Estimates, from a fitted model

For each compound: ML-estimated band gap E_g [eV]; ML-estimated H_V [GPa]
AsErO6Sr2 (Fm-3m), 4.5 7.9
Pb2.92Co0.08MgNb2O9 (Pm-3m), 3.1 5.7
BaNbO10STb3, 3.7 5.9
BiMg3Sb, 0.16 0.69
Ag2BaSe4Si, 1.8 1.7
Cd3Cl2Te2, 2.6 0.8
ZnInGeSe4, 2.0 2.7
BiCl2.17Br0.83 (Pnma), 3.1 0.50
As2BeGe (I-42d), 1.4 9
Si0.8Pb0.2O2, 3.9 8
CsGdGeS4, 3.5 2.2
BaCu2Sn0.98Ge0.02Se4, 1.6 2.1
MnP3O8 (P21/c), 5.7 4.8
Pr2Sb4S4O5, 2.1 2.3
NdPd2S4, 1.1 3.5
KGe0.4Te0.6I3, 1.3 0.70
ZnCu1.25Ag0.75SiTe4, 1.4 2.5
Rh2S6SeTl2Tm2, 1.3 2.3
FeTe0.96S0.04, 0.54 1.8
Ho3S6Tb, 2.2 3.5
Cs0.8Na1.2PdBr6, 1.5 0.8
Bi2Te2.7S0.3, 0.22 1.0
BaCsS4Sb, 2.7 1.1
Ba0.4Sr1.6SmInTe5, 1.3 1.9